Approximate values from a learned model for known or invented materials (not simulated directly).

| crystal | symmetry | case | theory | surface formation energy [J m⁻²] |
|---|---|---|---|---|
| monoclinic AgCrTiO4 (001) surface | P21/m | - | ML-DFT (r2SCAN) | 0.75 |
| hexagonal UGaGeH2 (0001) surface | P63/mmc | - | ML-DFT (PBEsol) | 1.13 |
| RaGdAgS3 | C2/m | (001) surface | ML-DFT (r2SCAN) | 0.52 |
| tetragonal BeB2Se4 (112) surface | I-4 | - | ML-r2SCAN+rVV10 | 0.70 |